According to ML-r²SCAN, the (101) surface of ZnIn2Ga8 (P4/mmm) has a surface energy per unit area of 0.45 J/m^2.

At the ML-r²SCAN level, YbCo4Zn (#216) shows a plasma frequency ω_p of 4.17 eV.

At the ML-r²SCAN level, MoO3 (#2) shows a directionally averaged lattice thermal conductivity κ_l at 300 K for a monoisotopic composition (Peierls–Boltzmann equation, r2SCAN) of 5.5 W m⁻¹ K⁻¹.

According to ML-r²SCAN, the (100) facet of TiIr2Be (#225) has a work function φ of 3.96 eV.

At the ML-r²SCAN level, WNi4 on F-terminated diamond(111) shows an interface energy per unit area of -3.05 J/m^2.

At the ML-r²SCAN level, glassy 62.8MgO·16.3Al2O3·20.9SiO2 (remark: a learned potential made the glass) shows a predicted band gap including tail states of 3.88 eV.

At the ML-r²SCAN level, CsK2TaO4 (#121) shows a formation energy per atom of -2.43 eV atom⁻¹.

According to ML-PBEsol, the (102) surface of UNb2O6 (P42/mnm) has a work function φ of 3.75 eV.

According to ML-r²SCAN, Ag alloyed with Ga (T = 550 K) has a grain-boundary segregation free energy ΔG_seg of -0.19 eV.

At the ML-r²SCAN level, Ca2AlV3CuO11 (Ima2) shows a plasma frequency ω_p of 0.80 eV.

According to ML-r²SCAN, the (103) facet of Pm3Cu2 (#123) has a work function φ of 3.08 eV.

According to ML-r²SCAN, Sr2MnRh4Ga3 (#115) has a bulk modulus K of 103 GPa.

At the ML-r²SCAN level, AlCr2Ni16Ge3 (#2) shows a rigidity modulus of 90 GPa.

According to ML-r²SCAN+rVV10 with HSE06 band edges, P21/c MoO2(10-1) on Pnma LaYO3(110) (remark: this method failed a lab check) has an electron Schottky barrier of 3.67 eV.

At the ML-r²SCAN level, Al2BiRhCl12 (#2) (remark: without LO-TO splitting) shows a top zone-centre optical mode of 499 cm^-1.

According to ML-r²SCAN+rVV10, glassy 49.3Al2O3·50.7ZnO (remark: a learned potential made the glass) has an elastic modulus of 127 GPa.

At the ML-r²SCAN and r²SCAN+rVV10 level, Li5CrN5 (#12) shows a high-frequency dielectric constant ε_∞ of 7.74.

At the ML-r²SCAN+U level, LuFe6Ta7Au22 (P-1) shows a formation energy per atom of -0.14 eV atom⁻¹.

At the ML-r²SCAN level, Cu3Ru (#221) (remark: without LO-TO splitting) shows a top zone-centre optical mode of 259 cm^-1.

According to ML-HSE06, Ag3AsO4 (#15) (remark: without LO-TO splitting) has a top zone-centre optical mode of 825 cm^-1.

At the ML-r²SCAN level, BaPdGa3 (#107) shows a predicted band gap E_g of 0.00 eV.

According to ML-r²SCAN+rVV10, the (100) facet of SbON (#29) has an ionization energy of 6.18 eV.

At the ML-r²SCAN level, Ca2Co12Si6Ir3 (#65) shows a predicted band gap E_g of 0.00 eV.

According to ML-r²SCAN with hybrid band edges, amorphous Ta0.8Zr0.2O2.4 on GaN (remark: a learned potential made the glass; this method failed a lab check) has a ΔE_c (Ta0.8Zr0.2O2.4 minus GaN) of 1.29 eV.